Formula & Symmetry & Case & Theory & Remark & Result \\
\hline
monoclinic Ba3 Ca2 Mg1 S21 Si6 Sr3 & No. 4 & - & ML-DFT-HSE06 & - & ε_∞ 4.40 \\
Sc3Ge & P42/n & neutral Ge vacancy, Ge-rich & ML-DFT-r2SCAN & - & E_form 3.86 eV \\
hexagonal Al1 As2 Ga1 Si2 & No. 176 & - & ML-r2SCAN+rVV10 & - & average LTC at 300 K excluding isotope scattering, from r2SCAN Boltzmann transport calculations 31.7 W m⁻¹ K⁻¹ \\
monoclinic Al1 B3 Ca1 O7 (010) & No. 13 & from the bulk band edges & ML-DFT-r2SCAN & - & ionization potential (IP) 7.45 eV \\
crystalline TaZr electrode on a-Al₂O₃ & - & - & ML-DFT-r2SCAN & a learned potential made the glass & unrelaxed W_ad 3.73 J/m^2 \\
amorphous Ni56Nb44 oxide & - & - & ML-r2SCAN+rVV10 & a learned potential made the glass & modulus of elasticity 90 GPa \\
Zr2CoGa3 & P-4m2 & (110) surface & ML-DFT-r2SCAN & - & surface energy γ 1.67 J/m^2 \\
Fm-3m iridium (110) on an I4₁/amd scandium phosphate (110) substrate & - & - & ML-r2SCAN+rVV10 with HSE06 band edges & this method failed a lab check & E_c − E_F at the interface 2.42 eV \\